Calculated results with some random noise added

According to approximate HSE06, a complex of calcium on the gallium site and substitutional nitrogen on the oxygen sublattice in β-Ga2O3 has a fixed-charge binding energy for Ca_Ga(-1) + N_O(0) → Ca_Ga–N_O(-1) of -0.82 eV. According to approximate HSE06, a complex of the N-on-O substitution and C occupying one O site at nearest-neighbour separation in monoclinic HfO2 (remark: a level of C_O–N_O may be missing) has a pair binding energy (C_O(-2) + N_O(-1) → C_O–N_O(-3)) of -0.52 eV. At the approximate HSE06 level, O at an interstitial site immediately neighbouring one Ta atom in place of a host Hf atom in HfZrO4 (Pc) (an ordered alloy) (remark: the host may rearrange around Ta_Hf–O_i(+3); the host may rearrange around O_i(+2)) shows a binding energy associated with Ta_Hf(+1) + O_i(+2) → Ta_Hf–O_i(+3) of -0.59 eV. According to approximate HSE06, one H atom in an interstitial position and Ag substituting for Si side by side in diamond cubic Si (remark: at or just beyond a band edge in HSE06) has an energy of the -1/-2 transition below the conduction band bottom of -0.14 eV. According to approximate HSE06, the Al vacancy beside N at an O site in θ-Al2O3 (remark: N_O–v_Al(-4) may not be converged; N_O–v_Al can rearrange into a lower defect; v_Al(-3) may not be converged) has a binding energy evaluated at the conduction band's bottom of -1.69 eV. According to approximate HSE06, the Si-on-Al substitution directly beside substitutional Zr on the Al site in wurtzite AlN has a +2/+1 transition level relative to the CBM (downward) of 1.86 eV. According to approximate HSE06, an extra, interstitial H atom in rutile TiO2 (P42/mnm) (remark: sensitive to the host's soft mode) has a +1/0 charge-state transition energy above the VBM of 3.4 eV. At the approximate HSE06 level, the O_N–V_N complex [+2] in β-Si3N4 (remark: At the highest saddle the closed shell isn't the lowest electronic state) shows a migration energy (along [0 0 1]) of 5.1 eV. According to approximate HSE06, the Ge_Ga substitutional defect immediately neighbouring C at a site normally held by Ga in hexagonal GaN has a binding energy (positive if they attract) (C_Ga(+1) + Ge_Ga(+1) → C_Ga–Ge_Ga(+2)) of -0.08 eV.